Calculated results with some random noise added

approximate HSE06 run on monoclinic HfO2 (P21/c), nearest-neighbour pair of Sn occupying one Hf site and In occupying one Hf site finished: binding energy (positive if they attract) (Fermi level at mid-gap) = 0.18 eV
approximate HSE06 run on α-quartz SiO2, nearest-neighbour pair of a single Li interstitial and Sn occupying one Si site finished: binding energy (positive if they attract) (between neutral defects) = 3.15 eV
approximate HSE06 run on anatase TiO2, Al on the Ti sublattice as a nearest neighbour of Nb on the Ti sublattice finished: neutral complex dissociation energy = 3.25 eV
approximate HSE06 run on zinc-blende BAs, Be on the B site next to a H atom at an interstitial site finished: binding energy in the neutral charge state = 1.54 eV